Throughout this document, values are a machine-learned model's estimates of what the named functional would produce, not calculations or measurements. Some random noise has been added.

For the segregation energy (best interface site versus semiconductor bulk, negative values favour pile-up) of substitutional Al at the plane of contact between V and Si(110) (remark: an idealized interface), estimated r2SCAN yields -1.6 eV.
In this work, the segregation energy (final minus initial energy as the dopant leaves the semiconductor interior for the best interface site) for an interface between CuTe (relaxed from COD 1526237) and Si(001) containing one Te atom in place of a host Si atom (remark: an idealized interface) at the estimated r2SCAN level is about -0.53 eV.
What does estimated r2SCAN give for the interfacial segregation energy (energy at the preferred interface site, taking the semiconductor interior as zero) of P occupying one Si site at the Si(111) face beneath a layer of Ta3Sn (remark: an idealized interface)? -1.2 eV.
We consider interstitial Nb at the junction of IrGe (MnP type) and SiGe(110) (remark: an idealized interface), for which the estimated r2SCAN segregation energy (best interface site versus semiconductor bulk, negative values favour pile-up) is -2.21 eV.
Here the bulk-to-interface transfer energy (dopant energy at the best interface site minus that in the semiconductor) for substitutional Zn at the buried interface of VGe2-covered Si(111) (remark: an idealized interface) is given by estimated r2SCAN as about -1.96 eV.
Estimated r2SCAN interface segregation energy (referenced to the dopant inside the semiconductor, negative if the best interface site attracts it) for P substituting for Ge where amorphous La0.6Al0.4O1.5 meets Ge(001) (remark: an idealized interface; a learned potential made the glass): about -1.3 eV.
In this work, the segregation energy (dopant energy at the best interface site minus that inside the semiconductor) for a single O interstitial in the interfacial region of NbPt2/Si(111) (remark: an idealized interface) at the estimated r2SCAN level is about -0.17 eV.
The segregation energy (dopant energy at the best interface site minus that inside the semiconductor) obtained with estimated r2SCAN for C on a host lattice site at the interface that Ge(001) forms with La (remark: an idealized interface) is -1.51 eV.
In estimated r2SCAN, the segregation energy associated with Ti5Ge3 on SiGe(110) with substitutional Ga on the Si site at the interface (remark: an idealized interface) is -0.7 eV.
Entry for Na on Ge(110) with a substitutional S atom at the interface (remark: an idealized interface): estimated r2SCAN segregation energy = -4.2 eV.
